Estimates, from a fitted model

For each compound: ML-estimated elastic constant C12 [GPa]; ML-estimated thermal conductivity [W/(cm K)]; ML-estimated enthalpy of formation [eV/at.]
NiIrF6 (R-3, no. 148): 6.6 0.0332 -1.80
Ta0.9P0.1N1.02: 186 0.133 -1.19
Co3Ge (Pm-3m, no. 221): 151 0.256 -0.13
Zr(TeO4)2: 81 0.056 -1.79
Hg3Al2Si3Te12: 17.2 0.0060 -0.33
MnAlGa2: 66 0.173 -0.19
SiN (P2_13, no. 198): 92 0.73 -1.14
Kr0.25Ho0.75 (Fm-3m): 27.3 0.062 -0.53
Re0.32Fe0.68: 171 0.213 0.01
Mg0.8Fe2Zn0.2O4 (Fd-3m, no. 227): 139 0.076 -2.06
KTl2GaI6: 8.3 0.00274 -0.85
NaCdF4: 33.6 0.0217 -2.35
TbFe2B2C: 118 0.160 -0.46
GaW: 157 0.213 -0.03
Zn2S: 43.5 0.0291 -0.54
SrPdCl4: 23.2 0.0124 -1.72
Fe0.5V0.5O1.01: 126 0.069 -1.96
Br0.1Cl0.9K: 7.2 0.0365 -2.25
CsZnF3: 34.0 0.0201 -2.86
Ir0.05PtRh1.95: 204 0.96 0.00
Rb3B2I9: 7.5 0.00497 -0.82
MgS2: 38.1 0.0464 -1.17
TeO1.96S0.04: 44.1 0.0196 -1.13
Fe2.925Ca0.081Mg0.069Al1.9Si2.91C0.09O12 (Ia-3d, no. 230): 108 0.0421 -2.73
YCo2B2C (I4/mmm, no. 139): 145 0.258 -0.49
KCsCl2 (Fm-3m, no. 225): 7.5 0.0151 -2.27
YHoO3 (R-3c, no. 167): 111 0.0344 -3.93
Cu0.97Au0.03: 123 3.08 -0.01
Cr0.75Fe0.25: 99 0.092 0.07
Al0.8Zn3.16Co3.16Se0.88: 86 0.174 -0.31
H2Ni: 104 0.403 0.01
CsRb3CaTiF10: 20.4 0.0087 -3.47